# Approximate values from a learned model

Calculations on TaRhB (C2/m) with ML-r2SCAN yield an ω_p of 4.58 eV.
Calculations on Os in Au at 400 K with ML-r2SCAN yield an intergranular segregation free energy of -0.11 eV.
With ML-r2SCAN, we obtain for a neutral Ta vacancy in SnTaO3N (Cm) (Ta-rich) an E_f of 13.62 eV.
With ML-r2SCAN, we obtain for the (301) face of TiIr2O6 (P4_2/mnm) a S adsorption energy (r2SCAN) of -0.77 eV.
Calculations on Ge20Sb13Te67 glass with ML-HSE06 (remark: a learned potential made the glass) yield an estimated band gap E_g excluding band-tail states of 1.19 eV.
Calculations on a Mo3Sn electrode on a-HfSiO4 with ML-r2SCAN (remark: a learned potential made the glass) yield an unrelaxed work of adhesion of 0.50 J/m2.
With ML-r2SCAN, we obtain for a-Si0.73Al0.25B0.02O1.865 (remark: a learned potential made the glass) a static dielectric constant of 4.41.
With ML-r2SCAN+U, we obtain for NaFe(SO4)2 (C2/m) (remark: without LO-TO splitting) a highest Γ-point phonon frequency of 1284 cm⁻¹.
With ML-r2SCAN, we obtain for MgCd3O4 (I-42m) a modulus of rigidity (G) of 22.6 GPa.
With ML-r2SCAN, we obtain for Sc2MnNi (P2_1/m) a modulus of rigidity (G) of 31.0 GPa.
Calculations on CdHf4(AsO4)6 (P2_1/c) with ML-HSE06 yield an estimated E_gap of 5.81 eV.
With ML-r2SCAN with HSE06 band edges, we obtain for a Sr dopant on a Ba site in BaZn4Se5 (I-4m2) (remark: further charges may be stable) a (-/0) thermodynamic transition level above the valence band edge of 2.47 eV.
With ML-r2SCAN with hybrid band edges, we obtain for amorphous Si0.9Sc0.1O1.95 on GaN (remark: a learned potential made the glass; this method failed a lab check) a conduction band offset (Si0.9Sc0.1O1.95 relative to GaN) of 4.01 eV.
With ML-r2SCAN, we obtain for KGd3O2NBr3 (Fmmm) a formation enthalpy of -2.58 eV per atom.
Calculations on BaHgSnS4 (P3_1) with ML-r2SCAN yield a high-frequency relative permittivity of 5.50.
With ML-r2SCAN, we obtain for Mg4RhPtNi2 (P-6m2) a modulus of rigidity (G) of 48.8 GPa.